* Yb on O-terminated diamond(111): ML-r2SCAN with HSE06 band edges (remark: this method failed a lab check) n-type Schottky barrier height 4.3 eV
* WSi$_2$/AlGaAs$_2$(110): ML-r2SCAN with HSE06 band edges (remark: this method failed a lab check) n-type Schottky barrier height 0.9 eV
* NbSi$_2$/β-Ga$_2$O$_3$(100): ML-r2SCAN with HSE06 band edges (remark: this method failed a lab check) n-type Schottky barrier height 0.4 eV
* ZrSi/AlGaN$_2$(10-10): ML-r2SCAN with HSE06 band edges (remark: this method failed a lab check) n-type Schottky barrier height 1.6 eV
* Mg5Ga2 on Ge(111): ML-r2SCAN with HSE06 band edges (remark: this method failed a lab check) n-type Schottky barrier height 0.5 eV
* Pd$_2$B/6H-SiC(0001): ML-r2SCAN with HSE06 band edges (remark: this method failed a lab check) n-type Schottky barrier height 1.3 eV
* Sc$_3$In/GaN(0001): ML-r2SCAN with HSE06 band edges (remark: this method failed a lab check) n-type Schottky barrier height 0.9 eV
* Ni$_5$Ga$_3$/ZnS(110): ML-r2SCAN with HSE06 band edges (remark: this method failed a lab check) n-type Schottky barrier height 1.4 eV
* VRh$_3$/In$_2$AsP(001): ML-r2SCAN with HSE06 band edges (remark: this method failed a lab check) n-type Schottky barrier height 0.1 eV
* ZrRu/ZnSe(110): ML-r2SCAN with HSE06 band edges (remark: this method failed a lab check) n-type Schottky barrier height 0.6 eV
* Nb$_3$Ir/GaN(0001): ML-r2SCAN with HSE06 band edges (remark: this method failed a lab check) n-type Schottky barrier height 0.7 eV
* Mg$_3$La/β-Ga$_2$O$_3$(100): ML-r2SCAN with HSE06 band edges (remark: this method failed a lab check) n-type Schottky barrier height 0.0 eV
* Ta$_2$Co/Si(111), with interfacial Te: ML-r2SCAN with HSE06 band edges (remark: this method failed a lab check) n-type Schottky barrier height 0.4 eV
* LaC$_2$/diamond(110): ML-r2SCAN with HSE06 band edges (remark: this method failed a lab check) n-type Schottky barrier height 4.1 eV
* Hf/6H-SiC(0001): ML-r2SCAN with HSE06 band edges (remark: this method failed a lab check) n-type Schottky barrier height 0.8 eV
* Mg2Y on Ge(111): ML-r2SCAN with HSE06 band edges (remark: this method failed a lab check) n-type Schottky barrier height 0.4 eV
* WN/ZnO(0001): ML-r2SCAN with HSE06 band edges (remark: this method failed a lab check) n-type Schottky barrier height -0.6 eV
* CoAl/AlGaN$_2$(10-10): ML-r2SCAN with HSE06 band edges (remark: this method failed a lab check) n-type Schottky barrier height 1.7 eV
* ErS/Ge(110): ML-r2SCAN with HSE06 band edges (remark: this method failed a lab check; 4f levels left out) n-type Schottky barrier height 0.8 eV
* ScSn2 on AlGaN2(10-10): ML-r2SCAN with HSE06 band edges (remark: this method failed a lab check) n-type Schottky barrier height 1.5 eV
* ErGa$_3$/AlP(001): ML-r2SCAN with HSE06 band edges (remark: this method failed a lab check; 4f levels left out) n-type Schottky barrier height 0.4 eV
* Tl/AlGaN$_2$(0001): ML-r2SCAN with HSE06 band edges (remark: this method failed a lab check) n-type Schottky barrier height 1.2 eV
* ZrRu/AlGaN$_2$(0001): ML-r2SCAN with HSE06 band edges (remark: this method failed a lab check) n-type Schottky barrier height 1.2 eV
* VNi2Ga on Si(001): ML-r2SCAN with HSE06 band edges (remark: this method failed a lab check) n-type Schottky barrier height 0.5 eV